Surrogate-model predictions for materials that may not exist (not first-principles results):

crystal & functional & remark & result \\
\hline
Al$_2$O$_3$–SiO$_2$ glass (47.1 mol% Al$_2$O$_3$, 52.9 mol% SiO$_2$) & ML-DFT-r2SCAN & a learned potential made the glass & zero-frequency dielectric constant 6.6 \\
amorphous SiO2/HfO2 with an oxide layer of 75% Mg and 25% Al & ML-DFT-r2SCAN & a learned potential made the glass; this method failed a lab check; the HfO2 is largely crystalline & threshold-voltage change (ΔV$_{TH}$) -0.25 V \\